Neural-network predictions for known or invented materials.

formula & symmetry & system & functional & remark & (0/1+) thermodynamic transition level above the valence band edge [eV] \\
\hline
ZnSnN$_{2}$ & I-42d & hydrogen interstitial & ML-DD-RSH-CAM & further charges may be stable & 1.24 \\
InVO4 & P2/c & Cl on O's site & ML-hybrid DFT (HSE06) & further charges may be stable & 2.19 \\
CsLiUSe$_{3}$ & Cmcm & lithium self-interstitial & ML-DD-RSH-CAM & further charges may be stable & 2.55 \\
wurtzite-stannite Cu$_{2}$CdSiSe$_{4}$ & - & vanadium dopant on a copper site & ML-hybrid DFT (HSE06) & further charges may be stable & 1.46 \\
Be$_{3}$Al$_{2}$Si$_{7}$As$_{8}$ & Pca2$_{1}$ & arsenic self-interstitial & ML-r²SCAN with HSE06 band edges & further charges may be stable & 0.42 \\
Bi2Se3 & C2/m & Cl on Se's site & ML-DD-RSH-CAM & further charges may be stable & 0.79 \\
AlN & F-43m & P on N's site & ML-r²SCAN with HSE06 band edges & further charges may be stable & 1.17 \\
AgMg2InSe4 & I-42m & Cr on Mg's site & ML-r²SCAN+rVV10 with HSE06 band edges & further charges may be stable & 0.72 \\
Cd$_{3}$(AsO$_{4}$)$_{2}$ & P2$_{1}$/c & iodine dopant on an oxygen site & ML-r²SCAN with HSE06 band edges & further charges may be stable & 3.31 \\
Ca$_{3}$VN$_{3}$ & Cmcm & hydrogen interstitial & ML-r²SCAN with HSE06 band edges & further charges may be stable & 0.97 \\
KMgP & P4/nmm & potassium self-interstitial & ML-r²SCAN with HSE06 band edges & further charges may be stable & 2.52 \\
Y$_{2}$Te$_{2}$Se & R-3m & yttrium antisite on the selenium site & ML-r²SCAN+rVV10 with HSE06 band edges & further charges may be stable & 1.13 \\